Estimates for ideal, clean interfaces

At the ML-estimated r2SCAN+rVV10 level, orthorhombic P(010) covered by hexagonal Ti$_2$AlC(0001) (remark: this method failed a lab check: work of separation) shows a work of separation of 3.49 J/m².

At the ML-estimated r2SCAN+rVV10 level, Pm-3m ZrRu(100) on P4/mmm MnAl(001) shows a work of separation of 4.6 J/m².

According to ML-estimated r2SCAN+rVV10, tetragonal Fe$_2$B(211) covered by cubic MgAu(100) has a work of separation of 2.78 J/m².

At the ML-estimated r2SCAN+rVV10 level, hexagonal Zr(10-10) covered by orthorhombic TiSi(210) shows a work of separation of 3.66 J/m².